ML-r²SCAN gives a dilute Zr solute in W (Im-3m) a solution enthalpy referenced to the pure solute element of 0.1 eV.
ML-HSE06 predicts that Si replacing Al in Gd2LuAlO6 (R-3) (remark: further charges may be stable) has a donor level (1+/0) above Ev of 5.5 eV.
ML-r²SCAN+rVV10 gives Sb(0001) on C-ended MoC(0001) (tungsten carbide structure) (remark: this method failed a lab check) an interface separation energy of 1.8 J m-2.
ML-r²SCAN+rVV10 predicts that a-Si61S39 (at.%) (remark: a learned potential made the glass) has a density of 2.3 g/cc.
an ML model of a learned potential predicts that a-(Ga2O3)0.53(La2O3)0.37(Ta2O5)0.1 has a density of 5.5 g/cc.
ML-r²SCAN+rVV10 with HSE06 band edges predicts that P4_2/mnm SnO2(100) contacted by I4/mcm CuAl2(110) (remark: this method failed a lab check) has an n-type Schottky barrier height of -0.6 eV.
ML-r²SCAN gives SrZn2GeSi (I4mm) a shear elastic modulus of 45 GPa.
ML-r²SCAN+rVV10 predicts that a neutral Se vacancy in SmBiSe3 (R3m) (Se-rich) has a formation enthalpy of 2.3 eV.